Neural-network predictions for known or invented materials (not simulated directly)

formula & space group & theory & remark & ω$_{max}$(Γ) [cm⁻¹] \\
\hline
Ca$_6$CrN$_5$ & P6$_3$/mcm & ML-r²SCAN & without LO-TO splitting & 816 \\
Hg$_8$P$_3$C$_4$N$_9$ & P31c & ML-r²SCAN+rVV10 & without LO-TO splitting & 2125 \\
Gd2YScV4O16 & P21/c & ML-r²SCANh & without LO-TO splitting & 957 \\
Tl(O$_2$)$_4$ & P2/m & ML-r²SCAN+rVV10 & without LO-TO splitting & 1704 \\
Y$_{15}$MnV$_5$O$_{38}$ & P$\bar{3}$m1 & ML-r²SCAN & without LO-TO splitting & 884 \\
Y2GeTe4 & R-3m & ML-r²SCAN+rVV10 & without LO-TO splitting & 184 \\
Y$_5$ZnSb$_3$ & P6$_3$/mcm & ML-r²SCAN & without LO-TO splitting & 205 \\
CdAlPSe & R3m & ML-HSEsol & without LO-TO splitting & 419 \\
Si4Se9 & P21 & ML-r²SCAN+rVV10 & without LO-TO splitting & 515 \\
BaRe$_2$O$_8$·H$_2$O & P$\bar{1}$ & ML-B3LYP & without LO-TO splitting & 3622 \\
Ag2SiS3 & P21/m & ML-r²SCAN+rVV10 & without LO-TO splitting & 590 \\
PdHf$_2$O$_6$ & P4$_2$/mnm & ML-r²SCAN & without LO-TO splitting & 777 \\
Cu3Cr4(PO4)6 & P-1 & ML-PBEsol+U & without LO-TO splitting & 1180 \\
Cs2NaP & P63/mmc & ML-r²SCAN+rVV10 & without LO-TO splitting & 206 \\
Ni$_{20}$Al$_3$Sn$_6$ & Fm$\bar{3}$m & ML-r²SCAN & without LO-TO splitting & 325 \\
Na$_2$ZrSe$_3$ & C2/m & ML-r²SCAN & without LO-TO splitting & 239 \\
Sr4MgSe5 & I-4 & ML-r²SCAN+rVV10 & without LO-TO splitting & 239 \\
Ca3SSe2 & P-3m1 & ML-r²SCAN+rVV10 & without LO-TO splitting & 284 \\
SrAl$_2$SiN$_4$ & I$\bar{4}$2m & ML-r²SCAN & without LO-TO splitting & 890 \\
Zr$_4$Sc$_2$Ta$_2$TiC$_9$ & Pm & ML-r²SCAN & without LO-TO splitting & 718 \\
N16H6O8Pb2 & C2/m & ML-r²SCAN+rVV10 & without LO-TO splitting & 3626 \\
Sc$_7$CuSb$_2$Au$_7$F$_{50}$ & P$\bar{1}$ & ML-r²SCAN+U+rVV10 & without LO-TO splitting & 688 \\
CH$_8$BeF$_4$KNO & P2$_1$/c & ML-r²SCAN+rVV10 & without LO-TO splitting & 3696 \\
NaSmO3 & R-3 & ML-r²SCANh & without LO-TO splitting & 802 \\
Sm$_2$Mn$_3$Sb$_4$S$_{12}$ & P2$_1$ & ML-r²SCAN+rVV10 & without LO-TO splitting & 349 \\
SrMoF$_6$ & R$\bar{3}$ & ML-r²SCAN+U & without LO-TO splitting & 609 \\
K$_4$P$_3$ & Cmcm & ML-r²SCAN & without LO-TO splitting & 459 \\
Zn$_3$In$_2$WO$_9$ & Immm & ML-r²SCAN & without LO-TO splitting & 806 \\
FeRu3O7 & Cm & ML-HSE & without LO-TO splitting & 717 \\
MgGa$_2$TeSe$_3$ & P1 & ML-r²SCAN+rVV10 & without LO-TO splitting & 290 \\
RaAu$_2$S$_2$ & I4$_1$/amd & ML-HSEsol & without LO-TO splitting & 368 \\
Mg3Al2S6 & R3 & ML-r²SCAN+rVV10 & without LO-TO splitting & 479 \\